These calculated values have been blurred a little, so none is exact.

The approximate r2SCAN value of the E(d = 2.95 Å) − E(nearest pair) for q = -2 (lowest found) for Be on C's site next to Ge on C's site in C (Fd-3m) is -1.7 eV.
Density functional theory with approximate r2SCAN puts the E(d = 3.73 Å) − E(nearest pair) for q = -2 (lowest found) for a nearest-neighbor V_O–V_Hf pair in m-HfO₂ at 2.3 eV.
Method: approximate r2SCAN; property: E(d = 3.85 Å) − E(nearest pair) for q = +1 (lowest found); structure: In on Si's site next to S on Si's site in diamond cubic Si (Fd-3m); value: about 1.2 eV.
At the approximate r2SCAN level, the E(d = 4.54 Å) − E(nearest pair) for q = -1 (lowest found) for a nearest-neighbor Y_Hf–Ti_Hf pair in monoclinic HfO₂ is about 0.1 eV.
We report the approximate r2SCAN E(d = 3.85 Å) − E(nearest pair) for q = -1 (lowest found) for Mg on Al's site next to Y on Al's site in α-Al2O3 (R-3c) as 0.09 eV.
Property: E(d = 5.13 Å) − E(nearest pair) for q = +3 (lowest found); system: a nearest-neighbor W_In–Al_In pair in bixbyite In₂O₃; approximate r2SCAN value: 0.29 eV.
Modelling Hf on Y's site next to N on O's site in cubic Y2O3 (Ia-3) with approximate r2SCAN, one finds that the E(d = 4.97 Å) − E(nearest pair) for q = 0 (lowest found) is 0.70 eV.
Note that the approximate r2SCAN E(d = 3.75 Å) − E(nearest pair) for q = -1 (lowest found) for Ca on Zr's site next to F on O's site in monoclinic ZrO2 (P21/c) is about 0.57 eV.
The approximate r2SCAN result for the E(d = 3.85 Å) − E(nearest pair) for q = -1 (lowest found) of Ca on Al's site next to Ga on Al's site in alpha-Al2O3 (R-3c) is 0.06 eV.
With the approximate r2SCAN functional, the E(d = 3.96 Å) − E(nearest pair) for q = +1 (lowest found) for a nearest-neighbor Ge_Zr–F_O pair in monoclinic ZrO₂ (P2₁/c) works out to about 0.13 eV.
The approximate r2SCAN number for the E(d = 4.46 Å) − E(nearest pair) for q = +1 (lowest found) of F on O's site next to Zr on Hf's site in HfO2 (Pca21) is about 0.01 eV.
In this work, the E(d = 5.31 Å) − E(nearest pair) for q = +2 (lowest found) for a nearest-neighbor Zr_Y–Zr_Y pair in C-type Y₂O₃ at the approximate r2SCAN level is about 0.0 eV.
The approximate r2SCAN prediction for the E(d = 4.78 Å) − E(nearest pair) for q = +3 (lowest found) of a nearest-neighbor V_O–Zr_In pair in c-In₂O₃ is about -0.31 eV.
Within approximate r2SCAN, the E(d = 3.73 Å) − E(nearest pair) for q = 0 (lowest found) for Ba on Hf's site next to a vacancy of O in monoclinic HfO2 (P21/c) comes to 2.5 eV.
This section concerns a nearest-neighbor N_O–Mg_Al pair in α-Al₂O₃ (R3̄c) (remark: Mg_Al–N_O(-2) is lower with its parts further apart), whose E(d = 4.33 Å) − E(nearest pair) for q = -2 (lowest found) in approximate r2SCAN is -0.6 eV.
